These calculated values have been blurred a little, so none is exact

Crystal  Symmetry  Case  Theory  Remark  Result
BN  P63/mmc  interstitial Sn atom carrying total charge 0, hexagonal, unpaired electrons: 2  approximate r2SCAN  -  rate-limiting migration barrier (within the (0 0 1) plane) 0.42 eV
Si2N2O  Cmc21  interstitial Zn diffusion, orthorhombic, charge +2  approximate r2SCAN  -  migration barrier (along [0 0 1]) 0.47 eV
TiO2  P42/mnm  Ru migration by the interstitial mechanism, rutile, charge +4, unpaired electrons: 2  approximate r2SCAN  r2SCAN's barrier changed by -0.53 eV from the smaller supercell to the larger, so it may not be converged in the cell's size  migration barrier (within the (0 0 1) plane) 1.97 eV
InGaZnO4  P2/m  interstitial tungsten diffusion, ordered crystalline, charge +6  approximate r2SCAN  In r2SCAN a form with the displaced host atom further from the guest, or the host further rearranged, lies up to 2.0 eV below the lowest compact form  long-range migration barrier (along [0 1 0]) 1.62 eV
C  Fd-3m  Au(i)^-1, diamond-cubic  approximate HSE06  -  migration barrier (in all three dimensions) 7.87 eV
GeO2  P42/mnm  Br migration by the interstitial mechanism, rutile, charge +1  approximate r2SCAN  -  migration barrier (along [0 0 1]) 0.4 eV
Sc2O3  -  H atom at an interstitial site carrying total charge -1, bixbyite  approximate r2SCAN  -  migration barrier (in all three dimensions) 1.62 eV
SiO2  P3221  migration of interstitial Ga, α-quartz, charge +3  approximate r2SCAN  -  migration barrier (along [0 0 1]) 0.5 eV